- La$_2$Te$_3$ [Fddd]: ML-r²SCAN+rVV10 vibrational free energy F$_{vib}$ at T = 1000 K -539 meV atom⁻¹